Estimates, from a fitted model

compound | ML-estimated band gap [eV]
H<sub>1.6</sub>F<sub>0.4</sub> (P6<sub>3</sub>/mmc, No. 194): 11.70
Pb<sub>2</sub>SbS<sub>2</sub>Br<sub>3</sub>: 2.13
TbMnTeP: 0.67
Al2CsF9Mg: 10.93
CsAgSe: 1.72
Sb3O4Br: 2.90
K<sub>6</sub>SiBi<sub>2</sub>SeO<sub>11</sub>: 3.26
LiYbSiS<sub>4</sub>: 2.52